Provenance: each value below was estimated by a machine-learned model emulating the named method, and none was calculated or measured. Some random noise has been added.

Based on ML-predicted r2SCAN, the relaxed film-substrate work of separation for the Cr(110)/bixbyite-type Y2O3(110) stack with 5.1 atoms/nm² of S between the layers (remark: not checked against measurements) is estimated at 0.5 J/m².
ML-predicted r2SCAN predicts the relaxed separation energy per unit area for ε-TaN-type TaN(10-11) covered first with C at a dose of 7.2e14 cm^-2 and then with Ag(111) (remark: not checked against measurements) to be 1.3 J/m².
Estimated film-substrate work of separation (including relaxation, with the impurity remaining on the surface where it is more stable) for the Ru(0001)/Ti-ended PbTiO3(100) (tetragonal perovskite structure) junction incorporating Mg at an areal density of 10.7 nm^-2 (remark: not checked against measurements) (ML-predicted r2SCAN): about 1.3 J/m2.
Q: What is the ML-predicted r2SCAN work of adhesion (energy per area to part the interface into relaxed surfaces, leaving the impurity where the energy is lower) for the interface between RuAl(110) and tungsten carbide-type MoC(10-10) containing 9.5e14 atoms/cm² of Cl (remark: not checked against measurements)? A: about 0.20 J/m2.
For a layer of Mo(110) on a substrate of Co-ended CoSi(111) (FeSi structure) with N at a coverage of 0.14 ML sandwiched between them (remark: this method has passed no lab check, and failed one on pairs that react), the relaxed interfacial work of separation at the ML-predicted r2SCAN+rVV10 level of theory is 3.9 J/m².
If you need the relaxed work of separation for an overlayer of CuAu(101) on TaSi2(11-21) (C40 structure) with P at an areal density of 9.6 nm^-2 at the buried interface (remark: this method has passed no lab check, and failed one on pairs that react), ML-predicted r2SCAN+rVV10 gives about 1.1 J/m2.
